Estimates, from a fitted model

Columns: ML-estimated elastic constant C44 [GPa]; ML-estimated thermal conductivity [W/(m K)]; ML-estimated Debye temperature [kelvin]
Hg9ZrGeCl6O10 = 14.3 0.75 170
Sm2NiGe2Os4 = 78 7.7 280
TeF6 = 5.7 1.91 180
Ta0.7W0.3 = 84 47.2 290
Sn0.4Pd0.6 = 37.2 16.0 240
Fe0.57Pt0.43 = 105 37.3 300
BiKTe2 (R-3m) = 18.8 0.80 170
Zn0.74Fe0.18Mg0.024Cd0.056Al1.99O4 = 139 7.2 720
LiBrO3 = 18.0 1.43 320
MoTiLa (Im-3m) = 18.0 7.7 200
CdNi4Pr = 55 22.3 300
YFe = 37.1 10.7 290
SrMgC2O6 = 33.7 3.14 490
Mn1.3Fe1.7Sb (P6_3/mmc) = 53 5.6 300
Ti0.38V0.62 = 34.1 14.6 300
Mn0.99Ni0.01CO3 (R-3c) = 44.1 4.10 530
Fe5N2 = 67 8.1 440
ZrW1.98Te0.02O8 (P213) = 27.8 3.90 320
Cr8Al2Se17 = 33.1 1.90 270
Mg0.39Fe0.61O = 81 6.4 590
CsI0.7Cl0.3 = 7.4 0.77 130
NiCoV = 126 29.6 480
La0.8Ni0.2 = 14.3 1.74 150
Cu1.65Tl0.15S = 24.9 0.61 230
Cr0.2W0.8 = 140 92 390
Cr2NaRb3Se8 = 7.6 0.75 150
Bi2Mg3Ge3O12 = 36.6 2.19 390
SnCr3 = 72 6.4 400
ScOCl = 13.4 8.3 360
Ni4O = 76 27.9 380